Estimates, from a fitted model

Columns: ML-estimated bandgap [eV]; ML-estimated volume per atom [Å^3]; ML-estimated thermal conductivity [W/m·K]; ML-estimated bulk modulus [gigapascals]; ML-estimated Debye temperature θ_D [K]
Cs₂Cd₂PdI₁₀ | 1.82 42.9 0.39 11 94.4
Ir₀.₆₁₆₄Rh₀.₀₅₃₆S₂ | 1.54 16.61 10 120 385
Gd₁.₂Er₀.₈Sn₂O₇ | 4.79 12.77 2.1 190 482
Gd(InSe₂)₃ | 1.06 26.1 0.76 47 198
K3NaSi3Se8 | 2.79 28.6 0.78 17 173
DyCuAs₂Cl₄ (Ccce, no. 68) | 2.16 25.3 0.8 25 187
RbTlSe2 | 1.66 31.1 0.61 19 139
Ce₂GaN₃ | 2.38 14.62 4.1 140 407